Surrogate-model predictions

When C_O-W_Hf in HfO2 (Pca2_1) is calculated with ML-predicted HSE06 (remark: shallow levels aren't counted), the transition level ε(-3/-4) measured from the VBM is 5.36 eV.
When Bi_Si-Pt_C in 4H-SiC is calculated with ML-estimated HSE06 (remark: shallow levels aren't counted), the transition level ε(-1/-2) measured from the VBM is 2.82 eV.
We ran ML-predicted HSE06 on Ga on N's site next to Sc on Al's site in wurtzite AlN (P63mc) (remark: shallow levels aren't counted) and found that its transition level ε(+4/+3) measured from the VBM is 0.78 eV.
We ran ML-predicted HSE06 on As_Ga-Ga_i in monoclinic Ga2O3 (remark: shallow levels aren't counted) and found that its transition level ε(+1/-1) measured from the VBM is 4.15 eV.
We ran surrogate HSE06 on Be on Al's site next to Ti on Al's site in theta-Al2O3 (C2/m) (remark: shallow levels aren't counted) and found that its transition level ε(+1/0) measured from the VBM is 0.47 eV.
When N_O-V_Zr in m-ZrO2 is calculated with ML-estimated HSE06 (remark: shallow levels aren't counted), the transition level ε(-3/-5) measured from the VBM is 3.14 eV.